Rough figures, taken from calculations and perturbed at random

compound & symmetry & case & functional & remark & (+4/+3) level measured from the valence band maximum [eV] \\
\hline
HfO2 & Pca21 & Zr-on-Hf substitution and C occupying one O site side by side & approximate HSE06 & the host may rearrange around C_O–Zr_Hf(+4); C_O–Zr_Hf(+4) may not be converged & 2.78 \\